Machine-learning estimates, not calculations

{"compound": "BeO", "space_group": "P63mc", "system": "Cr migration by the interstitial mechanism, wurtzite, charge +2", "method": "surrogate DFT (r2SCAN)", "migration barrier [eV]": 1.64}
{"compound": "monoclinic ZrO2", "space_group": "P21/c", "system": "Ba on Zr's site next to interstitial Mn", "method": "surrogate hybrid DFT (HSE06)", "binding energy (positive if they attract) (Ba_Zr(0) + Mn_i(+4) → Ba_Zr–Mn_i(+4)) [eV]": 0.22}
{"compound": "2H-WS2", "space_group": "P6_3/mmc, No. 194", "system": "N_S–Ti_W pair", "method": "ML-hybrid DFT (HSE06)", "binding energy (positive if they attract) (N_S(-1) + Ti_W(-2) → N_S–Ti_W(-3)) [eV]": -1.1}
{"compound": "4H-SiC", "system": "Cl_C–Cl_C pair", "method": "ML-predicted hybrid DFT (HSE06)", "binding energy (positive if they attract) (Fermi level at the valence band's top) [eV]": -3.21}
{"compound": "hcp Ru", "system": "Ru-vacancy-assisted migration of Ru-site Sc", "method": "ML-DFT (r2SCAN)", "migration barrier [eV]": 2.45}
{"compound": "zinc-blende CdTe", "system": "Ag_Cd–N_Te pair", "method": "ML-estimated hybrid DFT (HSE06)", "binding energy (positive if they attract) (Ag_Cd(-1) + N_Te(-1) → Ag_Cd–N_Te(-2)) [eV]": -0.28}
{"compound": "rock-salt MgO", "system": "interstitial Te (Te_i) diffusion, q = -2", "method": "estimated DFT (r2SCAN)", "migration barrier [eV]": 1.38}
{"compound": "zinc-blende GaAs", "system": "Sr_Ga–V_As pair", "method": "surrogate hybrid DFT (HSE06)", "remark": "shallow levels aren't counted", "transition level above valence band (+2/0) [eV]": 0.29}